Estimates for ideal, clean interfaces

rutile-type TiO2(100) with a Cu(001) overlayer | ML-r2SCAN+rVV10 (remark: this method failed a lab check: a work of adhesion's change between two substrates) | reversible work per unit area to separate the interface into two free surfaces: 0.9 J/m2
Pm-3m SrMg(111)/P6322 BaAl2O4(10-10) stack | ML-r2SCAN+rVV10 (remark: this method failed a lab check: work of separation) | work per unit area to separate the interface into two free surfaces: 1.8 J/m2
R-3m PtCoO2(01-12)/Fm-3m Yb(111) stack | ML-r2SCAN+rVV10 | work per unit area to separate the interface into two free surfaces: 3 J/m2
P42/mnm MoO2(100) on P-6m2 TaN(10-10) | ML-r2SCAN+rVV10 | work per unit area to separate the interface into two free surfaces: 1.4 J/m2